cubic MgS (100)/TiSi₂ (111) (Fddd) junction; ML-r2SCAN+rVV10 (remark: this method failed a lab check); work of separation 0.48 J/m²
Pu2C3-type Y₂C₃ (100)/cubic LaS (100) junction; ML-r2SCAN+rVV10 (remark: this method failed a lab check); work of separation 1.20 J/m²
zinc-blende ZnTe (110)/cubic Xe (100) junction; ML-r2SCAN+rVV10 (remark: this method failed a lab check); work of separation 0.12 J/m²
Pm-3m TiRu(100) on Pa-3 CuS2(110); ML-r2SCAN+rVV10 (remark: this method failed a lab check); work of separation 4.74 J/m²
Fm-3m Li2O(111) on Pnnm RuSb2(010); ML-r2SCAN+rVV10 (remark: this method failed a lab check); work of separation 0.29 J/m²
cubic GeTe (100)/hexagonal CrSi₂ (101̄0) junction; ML-r2SCAN+rVV10 (remark: this method failed a lab check); work of separation 2.06 J/m²
tetragonal ZrO₂ (001)/cubic CaO (100) junction, fit 2; ML-r2SCAN+rVV10 (remark: this method failed a lab check); work of separation 0.86 J/m²
cubic NiAl (110)/cubic Co₂MnSi (110) junction; ML-r2SCAN+rVV10 (remark: this method failed a lab check); work of separation 4.02 J/m²